Estimates for ideal, clean interfaces

surrogate r²SCAN+rVV10 run on Y2BiO2(103) covered by dinickel germanide (101) finished: interface separation energy = 1.7 J/m²
surrogate r²SCAN+rVV10 run on Pnma SrRuO3(010) on Pm-3m ScAl3(100) finished: interface separation energy = 5 J/m²
surrogate r²SCAN+rVV10 run on YMg(110) covered by TiRe(111) finished: interface separation energy = 3.4 J/m²
surrogate r²SCAN+rVV10 run on Pm-3m MgAu(110) on I-42m V3S(110) finished: interface separation energy = 2.1 J/m²
surrogate r²SCAN+rVV10 run on cubic copper(I) iodide (110) covered by AlTi4N3(0001) (remark: this method failed a lab check: work of separation) finished: interface separation energy = 2 J/m²
surrogate r²SCAN+rVV10 run on ruthenium(0001) covered by IrGe(001) finished: interface separation energy = 3.6 J/m²
surrogate r²SCAN+rVV10 run on potassium(110) on a Si-terminated titanium silicon carbide (0001) substrate (remark: this method has passed no lab check, and failed one on pairs that react) finished: work of interfacial separation per unit area = 1.2 J/m²
surrogate r²SCAN+rVV10 run on Li(110) on NbSi2(0001) (C40 structure) (remark: this method has passed no lab check, and failed one on pairs that react) finished: work of interfacial separation per unit area = 2 J/m²